Estimates for ideal, clean interfaces

## film of Ni₃S₂(01-12) on Sn(110)
estimated r2SCAN+rVV10 results
work of separation: 2.1 J/m²

## Fm-3m Al(111) on Fm-3m Na2Te(110)
estimated r2SCAN+rVV10 results
remark: this method failed a lab check: work of separation
work of separation: 0.5 J/m²

## film of Ti₃InN(110) on Po(100)
estimated r2SCAN+rVV10 results
work of separation: 2.8 J/m²

## film of Li₃Sb(111) on cubic C(111)
estimated r2SCAN+rVV10 results
work of separation: 1.8 J/m²

## film of TiSe(10-10) on Na(110)
estimated r2SCAN+rVV10 results
work of separation: 0.8 J/m²

## film of HfB₁₂(100) on GeAsSe(001)
estimated r2SCAN+rVV10 results
remark: this method failed a lab check: work of separation
work of separation: 1.1 J/m²

## film of LaBi(100) on PtTe(0001)
estimated r2SCAN+rVV10 results
work of separation: 0.8 J/m²

## film of Ag(111) on BaO-terminated BaTiO₃(001)
estimated r2SCAN+rVV10 results
remark: this method failed a lab check: a work of adhesion's change between two substrates
work of separation: 0.6 J/m²

## Fm-3m BaO(100) on Fm-3m PbTe(110)
estimated r2SCAN+rVV10 results
work of separation: 0.5 J/m²

## film of MgAu(111) on HfB₂(0001)
estimated r2SCAN+rVV10 results
work of separation: 3.5 J/m²

## film of Rb₂SnCl₆(100) on Ag₂BaGeS₄(001)
estimated r2SCAN+rVV10 results
work of separation: 0.3 J/m²

## film of MgAg(100) on Mo₅Si₃(100)
estimated r2SCAN+rVV10 results
work of separation: 2.6 J/m²

## film of InGaSb₂(100) [zincblende (110)] on LaRhO₃(001)
estimated r2SCAN+rVV10 results
work of separation: 1.4 J/m²

## Pm-3m ScPt(110) on P-3m1 CaZn2As2(10-11)
estimated r2SCAN+rVV10 results
remark: this method failed a lab check: work of separation
work of separation: 1.3 J/m²

## film of TaN(11-20) [P-6m2] on PtTe(0001)
estimated r2SCAN+rVV10 results
work of separation: 1.6 J/m²

## film of NaBr(100) on Ba₃V₂O₈(0001)
estimated r2SCAN+rVV10 results
work of separation: 0.3 J/m²

## film of Fe(110) on ε-TaN-structured TaN(10−11)
estimated r2SCAN+rVV10 results
remark: this method has passed no lab check, and failed one on pairs that react
work of separation: 3.7 J/m²

## Pnma Pd3B(001) on Cmc21 Ge2ON2(100)
estimated r2SCAN+rVV10 results
remark: this method failed a lab check: work of separation
work of separation: 2.3 J/m²

## film of cubic C(100) on orthorhombic BiVO₄(010)
estimated r2SCAN+rVV10 results
work of separation: 2 J/m²

## film of CuSbS₂(001) on PbClF(001)
estimated r2SCAN+rVV10 results
work of separation: 0.2 J/m²

## film of Ti(10-11) on HoMg(110)
estimated r2SCAN+rVV10 results
work of separation: 2.8 J/m²

## Fm-3m Pt(111) on Fm-3m VN(100)
estimated r2SCAN+rVV10 results
work of separation: 2.6 J/m²

## film of Cu₂ZnSnS₄(001) on Ba₃SiO₅(110)
estimated r2SCAN+rVV10 results
work of separation: 1.5 J/m²

## film of Cu₂GeSe₃(010) on YCrO₃(001)
estimated r2SCAN+rVV10 results
work of separation: 1.2 J/m²

## film of Y₂BiO₂(001) on Ni₃S₂(10-11)
estimated r2SCAN+rVV10 results
work of separation: 2.5 J/m²

## film of FePd(001) on CaP(10-10)
estimated r2SCAN+rVV10 results
remark: this method failed a lab check: work of separation
work of separation: 2.3 J/m²

## film of Mo₅Si₃(100) on BaS(100)
estimated r2SCAN+rVV10 results
remark: this method failed a lab check: work of separation
work of separation: 1.5 J/m²

## film of RuAl(110) on NbB(010)
estimated r2SCAN+rVV10 results
remark: this method has passed no lab check, and failed one on pairs that react
work of separation: 4.5 J/m²

## film of TaTe₄(110) on BAsO₄(100)
estimated r2SCAN+rVV10 results
remark: this method failed a lab check: work of separation
work of separation: 0.3 J/m²

## Pbcn FeAl3Si2(001) on Pm-3m TaIr3(100)
estimated r2SCAN+rVV10 results
work of separation: 5.5 J/m²

## film of NiSi(111) on Cs₂SnCl₆(110)
estimated r2SCAN+rVV10 results
remark: this method failed a lab check: work of separation
work of separation: 0.9 J/m²

## film of Pb(111) on Na₂O(110)
estimated r2SCAN+rVV10 results
remark: this method failed a lab check: a work of adhesion's change between two substrates
work of separation: 0.8 J/m²